Calculated results with some random noise added

We ran approximate HSE06 on interstitial H next to interstitial O in baddeleyite-type HfO2 and found that its ε(-1/-3) above the valence band maximum is 4.77 eV.
When a complex of germanium at an aluminum site and yttrium on the aluminum site in sapphire (Al2O3) is calculated with approximate HSE06 (remark: Ge_Al–Y_Al(-3) may not be converged; some electrons of Ge_Al–Y_Al(-3) may be the host's own), the energy of the -1/-3 transition below the conduction band bottom is 0.68 eV.
When a complex of a single In atom replacing Si and substitutional Sn on the Si site at nearest-neighbour separation in diamond cubic Si (Fd-3m) is calculated with approximate HSE06, the binding energy (positive if they attract) (In_Si(0) + Sn_Si(0) → In_Si–Sn_Si(0)) is 0.13 eV.
We ran approximate HSE06 on the Li_i defect paired with the Zn-on-Ga substitution at nearest-neighbour distance in hexagonal GaN and found that its energy gain upon Zn_Ga(-1) + Li_i(+1) → Zn_Ga–Li_i(0) is 0.89 eV.